{"formula": "Ba₂Pt₂Pd", "sg": "C2/c, monoclinic", "xc": "ML-r2SCAN meta-GGA", "daylight through a 10 nm film [%]": 31}
{"formula": "Nb₃CaAs₄", "sg": "P3m1, trigonal", "xc": "ML-r2SCAN meta-GGA", "daylight through a 10 nm film [%]": 29}
{"formula": "Y₂Ni₄AuSb₃", "sg": "P3̄m1, trigonal", "xc": "ML-r2SCAN meta-GGA", "daylight through a 10 nm film [%]": 35}
{"formula": "LaY2C6", "sg": "C2/m", "xc": "ML-r2SCAN meta-GGA", "daylight through a 10 nm film [%]": 85}
{"formula": "Sm₃Cu₄₈Ge₁₇Pt₃Pb₂", "sg": "I4/mmm, tetragonal", "xc": "ML-r2SCAN meta-GGA", "daylight through a 10 nm film [%]": 26}
{"formula": "SrLaPtRu", "sg": "Amm2", "xc": "ML-r2SCAN meta-GGA", "daylight through a 10 nm film [%]": 25}
{"formula": "La6Co2AsOs2Se7", "sg": "R-3m", "xc": "ML-r²SCAN+rVV10", "daylight through a 10 nm film [%]": 42}
{"formula": "ScAg2TeS4", "sg": "P2/m", "xc": "ML-r2SCAN meta-GGA", "daylight through a 10 nm film [%]": 32}
{"formula": "Ba₇Ag₃N₂", "sg": "Cmmm, orthorhombic", "xc": "ML-r2SCAN meta-GGA", "daylight through a 10 nm film [%]": 49}
{"formula": "Sr4CaB3N6", "sg": "Im-3m", "xc": "ML-r2SCAN meta-GGA", "daylight through a 10 nm film [%]": 97}
{"formula": "La₂Ag₄Zr₃Ge", "sg": "P4̄m2, tetragonal", "xc": "ML-r2SCAN meta-GGA", "daylight through a 10 nm film [%]": 28}
{"formula": "CuZn₅Al₄", "sg": "Immm, orthorhombic", "xc": "ML-r2SCAN meta-GGA", "daylight through a 10 nm film [%]": 12}
{"formula": "Nb₂AlSi₈Ni₃", "sg": "R3m, rhombohedral", "xc": "ML-r2SCAN meta-GGA", "daylight through a 10 nm film [%]": 21}
{"formula": "B₂NiRh₆", "sg": "C2/m, monoclinic", "xc": "ML-r2SCAN meta-GGA", "daylight through a 10 nm film [%]": 17}
{"formula": "Cr₂CoRh", "sg": "Cmc2₁, orthorhombic", "xc": "ML-r2SCAN meta-GGA", "daylight through a 10 nm film [%]": 13}
{"formula": "Ca2HfAlZn6", "sg": "Cmcm", "xc": "ML-r2SCAN meta-GGA", "daylight through a 10 nm film [%]": 26}
{"formula": "RhCu", "sg": "Pm3̄m, cubic", "xc": "ML-r2SCAN meta-GGA", "daylight through a 10 nm film [%]": 21}
{"formula": "La₂Ag₅Zn₁₂", "sg": "R3̄m, rhombohedral", "xc": "ML-r2SCAN meta-GGA", "daylight through a 10 nm film [%]": 25}
{"formula": "Rh₆Al₅Si", "sg": "Immm, orthorhombic", "xc": "ML-r2SCAN meta-GGA", "daylight through a 10 nm film [%]": 37}
{"formula": "Y₃Hf₆Al₂₄Fe₁₄Ni₃", "sg": "R3̄m, rhombohedral", "xc": "ML-r2SCAN meta-GGA", "daylight through a 10 nm film [%]": 25}
{"formula": "Mg8IrCu2", "sg": "Im-3m", "xc": "ML-r2SCAN meta-GGA", "daylight through a 10 nm film [%]": 24}
{"formula": "Sc₂AlZnSb₂₁C₃", "sg": "P4/nmm, tetragonal", "xc": "ML-r2SCAN meta-GGA", "daylight through a 10 nm film [%]": 15}
{"formula": "In4Cu6Pd7Ru", "sg": "P21/c", "xc": "ML-r2SCAN meta-GGA", "daylight through a 10 nm film [%]": 27}
{"formula": "Ca3RhZr", "sg": "Fmmm", "xc": "ML-r2SCAN meta-GGA", "daylight through a 10 nm film [%]": 39}